indium(101) grown on zinc silicon arsenide (100)
functional: ML-r²SCAN+rVV10
remark: this method failed a lab check
work of separation: 0.89 J/m²

PtIn2(111) grown on magnesium selenide (100)
functional: ML-r²SCAN+rVV10
remark: this method failed a lab check
work of separation: 0.56 J/m²

Ti5Se8 (#12), (40-1) surface
functional: ML-BEEF-vdW, on RPBE's structures
adsorption energy of H by BEEF-vdW: 0.66 eV

amorphous Te0.29Se0.71
functional: ML-HSE06
remark: a learned potential made the glass
estimated gap without tail states: 1.59 eV

Pd3VHf4 (#139), (114) surface
functional: ML-r2SCAN
surface energy: 1.80 J/m2

HfCo2TeWO11 (#1)
functional: ML-r2SCAN
formation energy: -1.87 eV/atom

Sr3P4O12Cl2 (#148)
functional: ML-r²SCAN+rVV10
shear modulus: 31.9 GPa

Cd4Te3Se (P-43m), Se on Cd's site
functional: ML-DD-RSH-CAM
remark: further charges may be stable
transition level above valence band (+1/0): 0.41 eV

amorphous La0.71Y0.21Si0.08O1.54
functional: an ML model of a learned potential
density: 5.56 g/cm³

GaAsP (P content 62.5%)/AlGaAs (Al content 18.75%) heterojunction (substrate: AlP(001))
functional: ML-HSE06 + SOC
remark: this method failed a lab check
hole barrier from the first layer into the second: -0.30 eV

β-Ga2O3(100)–silver interface
functional: ML-r²SCAN with HSE06 band edges
remark: this method failed a lab check
electron barrier: 0.48 eV

SiO2/HfO2 (amorphous, oxide dipole layer with Pb/Cs = 75/25)
functional: ML-r2SCAN
remark: a learned potential made the glass; this method failed a lab check; the HfO2 is largely crystalline
threshold shift: -1.329 V

PtTe contact to 1L-GeS
functional: ML-r²SCAN+rVV10
unrelaxed work of separation: 0.35 J/m²

MgBeZn2Se4 (P-1)
functional: ML-r2SCAN
electronic permittivity by r2SCAN: 5.57

two-layer WGe2Se4
functional: ML-r²SCAN+rVV10
remark: this method failed a lab check
work of separation: 0.325 J/m²

amorphous Fe0.56Cr0.14B0.3
functional: ML-r2SCAN
remark: a learned potential made the glass; the modulus is about 15% above a fully relaxed glass's
Young's modulus: 196 GPa

β-Al0.75Ga1.25O3/β-In0.25Ga1.75O3 on β-Sc2O3(−201)
functional: an ML model of a dielectric-dependent hybrid + SOC
remark: this method failed a lab check
hole barrier from the first layer into the second: -0.17 eV

amorphous P2Lu2O7/1L-WS2 stack
functional: ML-r²SCAN with hybrid band edges
remark: a learned potential made the glass; this method failed a lab check
electron barrier: 2.88 eV

La2MgGe3 (Pnma)
functional: ML-r2SCAN
estimated band gap: 0.00 eV

Ga6Zn3Ta15C7 (#63)
functional: ML-PBEsol
phonon-limited resistivity at 300 K: 59 μΩ cm

two-layer SrBr2O4
functional: ML-r²SCAN+rVV10
remark: this method failed a lab check
work of separation: 0.370 J/m²

nickel germanide (101) on a calcium iodide (0001) substrate
functional: ML-r²SCAN+rVV10 with HSE06 band edges
remark: this method failed a lab check
electron barrier: 1.59 eV

amorphous Si0.88Sc0.08Y0.04O1.94
functional: ML-r2SCAN
remark: a learned potential made the glass
formation energy: -2.99 eV/atom

Ag36Li12Si5O2 (#147), neutral Li vacancy, Li-rich limit
functional: ML-r2SCAN
formation energy: 1.46 eV